Machine-learning estimates, not calculations

1. AlAs, vacancy-mediated Ga diffusion on the Al sublattice, charge state -3: ML-predicted HSE06 hybrid DFT migration barrier 1.99 eV
2. Sc$_{2}$O$_{3}$ (space group Ia$\bar{3}$), migration of the vanadium interstitial, bixbyite, charge state +3: ML-r2SCAN meta-GGA migration barrier 1.84 eV
3. Ge, vacancy-mediated Li diffusion on the Ge sublattice, charge state -1: surrogate HSE06 hybrid DFT migration barrier 1.12 eV
4. InGaAs2 (space group P-4m2), Ba migration by the interstitial mechanism, ordered zinc-blende, charge +2: ML-estimated HSE06 hybrid DFT migration barrier 1.28 eV
5. SiC (space group P63mc), In migration by the vacancy mechanism, 4H, on C's site, paired with a vacancy of C, charge +1: ML-r2SCAN meta-GGA migration barrier 6.66 eV
6. SnO$_{2}$ (space group P4$_{2}$/mnm), migration of the Ta interstitial, rutile, charge state +2: ML-predicted r2SCAN meta-GGA migration barrier 1.41 eV
7. CoSi$_{2}$ (space group Fm$\bar{3}$m), vacancy-mediated Fe diffusion on the Co sublattice, fluorite-type: estimated r2SCAN meta-GGA migration barrier 2.59 eV
8. ZnO, migration of the Bi interstitial, charge state +5: ML-estimated HSE06 hybrid DFT migration barrier 1.96 eV
9. TiO$_{2}$ (space group P4$_{2}$/mnm), migration of the In interstitial, rutile, charge state +1: ML-predicted r2SCAN meta-GGA migration barrier 1.11 eV
10. GaSb, migration of the P interstitial, charge state -1: estimated HSE06 hybrid DFT migration barrier 0.73 eV
11. BeO (space group P63mc), Pd migration by the interstitial mechanism, wurtzite, charge 0: surrogate r2SCAN meta-GGA migration barrier 0.77 eV
12. Pt (space group Fm-3m), Nb migration by the vacancy mechanism, fcc, on Pt's site, paired with a vacancy of Pt: ML-predicted r2SCAN meta-GGA migration barrier 1.47 eV